Q: What does ML-r²SCAN with HSE06's shift give for amorphous Ga70Sc20Si10 oxynitride with 32% N (remark: a learned potential made the glass; this method failed a lab check)?
A: The estimated optical band gap (Tauc) is 3.47 eV.

Task: estimate the ML-DFT-r2SCAN result for the (010) P1 S4 W1 surface (space group Pmmn).
Answer: surface formation energy 0.05 J m⁻²

Q: What does ML-DFT-r2SCAN give for the (10-2) F2 Ge2 Mg5 O8 surface (space group P2₁/c)?
A: The surface formation energy is 1.16 J m⁻².

Task: estimate the ML-r²SCAN with HSE06's shift result for melt-quenched amorphous ZrAlYMgOxNy (Zr:Al:Y:Mg = 40:31:15:14, O:N = 88:12) (remark: a learned potential made the glass; this method failed a lab check).
Answer: estimated optical band gap (Tauc) 4.25 eV

Task: estimate the ML-DFT-HSE06 result for Ga9Sb7Te3 (space group Imm2).
Answer: estimated band gap 0.83 eV

Task: estimate the ML-DFT-HSE06 result for Ge1 Pt2 Sr2 (space group Fdd2).
Answer: estimated band gap 0.00 eV

Q: What does ML-DFT-r2SCAN give for the (001) surface of ScFeGe (space group Pnnm)?
A: The surface formation energy is 1.77 J m⁻².

Task: estimate the ML-DFT-r2SCAN result for amorphous Ti58Nb33Si9 oxide (remark: a learned potential made the glass).
Answer: static dielectric constant 24.2

Q: What does ML-r²SCAN+rVV10 give for ZnPtF₆(01-12) deposited on ZnF₂(110) (remark: this method failed a lab check)?
A: The work of separation W_sep is 0.76 J m⁻².

Q: What does ML-HSE06+D3 give for Al2 In1 Sb4 Y1 (space group I-42m)?
A: The estimated band gap is 0.99 eV.

Task: estimate the ML-DFT-r2SCAN result for Bi-doped Cu at 850 K.
Answer: grain-boundary segregation free energy ΔG_seg -1.01 eV

Q: What does ML-r²SCAN with HSE06 band edges give for AuSn on Ga2AsP(110) (remark: this method failed a lab check)?
A: The Schottky barrier to the conduction band is 1.25 eV.

Task: estimate the ML-HSE06+SOC result for GaAs0.5Sb0.5/In0.25Al0.125Ga0.625As on InP(110) (remark: this method failed a lab check).
Answer: electron barrier from the first layer into the second layer -0.36 eV

Q: What does ML-DFT-r2SCAN give for the (11-21) Al1 Lu1 O3 surface (space group P6₃22)?
A: The surface formation energy is 1.52 J m⁻².

Q: What does ML-DFT-r2SCAN give for the (001) Ge1 Hf2 Si1 Te2 surface (space group P-4m2)?
A: The surface formation energy is 0.07 J m⁻².

Q: What does ML-HSE06+SOC give for an In₀.₈₇₅Ga₀.₁₂₅As/In₀.₂₅Al₀.₇₅As heterostructure (substrate: In₀.₂₅Al₀.₇₅As(001)) (remark: this method failed a lab check)?
A: The hole barrier from the first layer into the second layer is 0.59 eV.

Q: What does ML-DFT-r2SCAN give for Ag6 Ga1 Nb2 Sr5 V4 (space group C2)?
A: The bulk elastic modulus is 48.8 GPa.

Q: What does ML-DFT-HSE06 give for the (110) Ba1 N2 O8 Ti1 surface (space group P2₁/c) (from the bulk band edges)?
A: The ionization energy is 8.62 eV.

Task: estimate the ML-HSE06+SOC result for a Hg₀.₅Cd₀.₅S/Cd₀.₆₂₅Mg₀.₃₇₅Se heterostructure (substrate: Zn₀.₆₂₅Mg₀.₃₇₅Se(001)) (remark: this method failed a lab check).
Answer: electron barrier from the first layer into the second layer 0.93 eV

Task: estimate the ML-DFT-r2SCAN result for the a-Al₂O₃/AgHf interface (remark: a learned potential made the glass; this method failed a lab check).
Answer: effective work function 3.78 eV

Q: What does ML-r²SCAN, quasi-harmonic to first order give for Ca4 Co3 Cu9 Mg2 Ni3 (space group Cm)?
A: The r²SCAN orientation-averaged coefficient of linear thermal expansion at 300 K is 14.8 ppm/K.

Task: estimate the ML-DFT-r2SCAN result for B6 Ga1 Ti4 (space group P-43n).
Answer: estimated band gap 0.00 eV

Task: estimate the ML-r²SCAN+rVV10 result for amorphous As37Sb8Ge3Zr52 (remark: a learned potential made the glass).
Answer: Young modulus 96 GPa

Task: estimate the ML model of a dielectric-dependent hybrid+SOC result for a Sr₀.₅Ca₀.₅SnO₃/Ba₀.₅Sr₀.₅Sn₀.₂₅Ti₀.₇₅O₃ heterostructure (substrate: LaScO₃(001)) (remark: this method failed a lab check).
Answer: hole barrier from the first layer into the second layer -0.77 eV

Task: estimate the ML-DFT-r2SCAN result for N2 S1 Zr2 (space group P6₃/mmc).
Answer: ΔEf -1.99 eV/atom

Q: What does ML-r²SCAN+rVV10 with HSE06 band edges give for R-3c CaCO3(21-34) on F-43m AlP(110)?
A: The hole barrier from the film into the substrate is -2.91 eV.

Q: What does ML-r²SCAN+rVV10 give for Cl6 Rb4 Tl1 (space group P4/mnc)?
A: The ΔEf is -1.93 eV/atom.

Q: What does ML-DFT-r2SCAN give for the (101) La3 Pb4 Pd4 surface (space group Immm)?
A: The Ead of F using r²SCAN is -2.42 eV.

Q: What does ML-DFT-r2SCAN give for the neutral lanthanum vacancy (V_La) in Ir1 La4 Sn2 (space group C2/m) (La-rich)?
A: The defect formation enthalpy ΔHf is 2.31 eV.

Q: What does ML-r²SCAN+rVV10 give for the ML Sb₂Te₃/TaN(100) interface?
A: The work of separation without relaxation is 1.86 J m⁻².

Task: estimate the ML-r²SCAN+U+rVV10 result for F6 Mn1 Sr1 (space group C2/c).
Answer: average electron effective mass 6.4 m_e

Q: What does ML-DFT-r2SCAN give for amorphous SiO2/HfO2 with an oxide layer of 75% B and 25% Yb (remark: a learned potential made the glass; this method failed a lab check; the HfO2 is largely crystalline)?
A: The shift in threshold voltage is -0.160 V.